Values estimated by a neural network for real and hypothetical materials (not first-principles results)

SrCd6As3I5(111) slab (Cmm2) by ML-r2SCAN+rVV10 => surface energy 0.4 J/m^2
BiSc3O6 (R3m), Sc and Bi on each other's sites, charge: 0 by ML-r²SCAN => formation energy of a close antisite pair 0.4 eV